Predictions of a model fitted to DFT for materials that may not exist (not calculations):

Within ML-r²SCAN+rVV10 with HSE06 band edges, a Sr-on-Ga antisite in Ga2Sr2Te5 in Pna21 (growth conditions giving the lowest defect formation energy) (remark: further charges may be stable) is found to have a midgap formation energy of 1.65 eV. Within ML-r²SCAN+rVV10 with HSE06 band edges, the Si vacancy in Ba2SiTe2S2 in P21/m (growth conditions giving the lowest defect formation energy) (remark: further charges may be stable) is found to have a midgap formation energy of 1.81 eV. Within ML-r²SCAN+rVV10 with HSE06 band edges, a vanadium dopant on a Cu site in CdCu2GeTe3S in Cm (growth conditions giving the lowest defect formation energy) (remark: further charges may be stable) is found to have a midgap formation energy of 2.12 eV. A La dopant on a Ba site in YBa2SbO6 in Fm-3m (growth conditions giving the lowest defect formation energy) was studied in ML-r²SCAN with HSE06 band edges (remark: further charges may be stable), where its midgap formation energy equals 0.37 eV. The Bi vacancy in Bi4Sn2Te3Se3O3 in P63 (growth conditions giving the lowest defect formation energy) was studied in ML-r²SCAN+rVV10 with HSE06 band edges (remark: further charges may be stable), where its midgap formation energy equals 0.79 eV. An O interstitial in AlGa2LaO6 in C2/c was studied in an ML model of the study of a defect (r²SCAN, against HSE06's band edges) (remark: further charges may be stable), where its formation energy of the defect with the Fermi level at mid-gap, under growth conditions that favour it equals 2.19 eV. Within ML-r²SCAN with HSE06 band edges, a Pu dopant on a La site in Ag5LaBa2Se6 in C2/m (growth conditions giving the lowest defect formation energy) (remark: further charges may be stable) is found to have a midgap formation energy of 0.08 eV. Within ML-r²SCAN+rVV10 with HSE06 band edges, Br on Se's site in Rb2Se2 in P-62m (in the growth that favours it most) (remark: further charges may be stable) is found to have a midgap formation energy of 0.44 eV. Within ML-r²SCAN+rVV10 with HSE06 band edges, an As dopant on a Te site in indium monotelluride in R-3m (growth conditions giving the lowest defect formation energy) (remark: further charges may be stable) is found to have a midgap formation energy of 0.33 eV. Within ML-r²SCAN+rVV10 with HSE06 band edges, a Ba dopant on a Cs site in KCsS in Pnma (growth conditions giving the lowest defect formation energy) (remark: further charges may be stable) is found to have a midgap formation energy of -0.13 eV. The N vacancy in Ga7YN8 in Cm (growth conditions giving the lowest defect formation energy) was studied in ML-r²SCAN with HSE06 band edges (remark: further charges may be stable), where its midgap formation energy equals 0.68 eV. The Sb vacancy in CaGe2Sb2 in I-4 (growth conditions giving the lowest defect formation energy) was studied in ML-r²SCAN with HSE06 band edges (remark: further charges may be stable), where its midgap formation energy equals 1.13 eV.